Estimates for ideal, clean interfaces

Compound	Theory	Remark	Result
I41md NbP(001) on I41/a CaWO4(001)	ML-estimated r²SCAN+rVV10	this method failed a lab check: work of separation	work of separation per unit area 1.84 J m⁻²
Al3Sc(111) bonded to molybdenum disilicide-structured WSi2(110)	ML-estimated r²SCAN+rVV10	this method has passed no lab check, and failed one on pairs that react	interface separation energy 2.96 J m⁻²
monoclinic BiSe2(100) on a cubic InP(100) substrate	ML-estimated r²SCAN+rVV10	-	work of separation per unit area 1.52 J m⁻²
hexagonal TaB2(10-12) on a cubic GaSb(110) substrate	ML-estimated r²SCAN+rVV10	this method failed a lab check: work of separation	work of separation per unit area 1.81 J m⁻²